Neural-network predictions (not calculations):

When CaSe2O3·6H2O [P-1] is calculated with ML-HSE06, the estimated bandgap energy is 5.32 eV.
We ran ML-HSE06 on As6Cd3O11 [P-3m1] and found that its estimated bandgap energy is 3.84 eV.
We ran ML-HSE06 on Cs11O3Te2 [R-3c] and found that its estimated bandgap energy is 0.00 eV.
We ran ML-HSE06 on BCoO6W [P63] and found that its estimated bandgap energy is 3.23 eV.
When Na4Ni2Si19 [P4232] is calculated with ML-HSE06, the estimated bandgap energy is 0.05 eV.
When PaVO4F [C2/m] is calculated with ML-HSE06, the estimated bandgap energy is 2.44 eV.
When FeH6O6Se2 [P21/c] is calculated with ML-HSE06, the estimated bandgap energy is 3.56 eV.
When RaO3 [Aea2] is calculated with ML-DD-RSH-CAM with spin-orbit coupling, the estimated bandgap energy is 6.87 eV.
When Cs2F26HK7Ti4 [Cm] is calculated with ML-HSE06, the estimated bandgap energy is 6.62 eV.
We ran ML-HSE06 on Li2Si2O5·10H2O [Cc] and found that its estimated bandgap energy is 6.83 eV.
We ran ML-HSE06 on AgKNiO4 [Cmcm] and found that its estimated bandgap energy is 1.52 eV.
We ran ML-HSE06 on Al2NbTi9 [P4/mmm] and found that its estimated bandgap energy is 0.00 eV.
When Ba3WO6 [Fm-3m] is calculated with ML-DD-r2SCANH with spin-orbit coupling, the estimated bandgap energy is 4.97 eV.
We ran ML-HSE06 on MgBaLaSbP4 [I-4] and found that its estimated bandgap energy is 1.15 eV.
We ran ML-HSE06 on CaFeIrMnO6 [Cm] and found that its estimated bandgap energy is 0.75 eV.
When Al2AuOsReSi [C2] is calculated with ML-HSEsol, the estimated bandgap energy is 0.57 eV.
When CoRhAl2 [Fm-3m] is calculated with ML-HSE06, the estimated bandgap energy is 0.00 eV.
We ran ML-HSE06 on Ac2Cu3O10Sc2 [Ama2] and found that its estimated bandgap energy is 0.76 eV.
When C22H30K12MgO8 [P-1] is calculated with ML-HSE06, the estimated bandgap energy is 5.38 eV.
We ran ML-HSE06 on Tm4BeCd2O11 [R-3m] (remark: 4f levels left out) and found that its estimated bandgap energy is 2.28 eV.
When Ca23InPaW7O48 [P1] is calculated with ML-HSE06, the estimated bandgap energy is 4.41 eV.
We ran ML-HSE06 on GaPd5Se2 [Pbca] and found that its estimated bandgap energy is 0.00 eV.
When AlCuSe4Zn2 [Cm] is calculated with ML-HSE06, the estimated bandgap energy is 1.65 eV.
When BrS4Tl3 [Cm] is calculated with ML-HSE06, the estimated bandgap energy is 1.58 eV.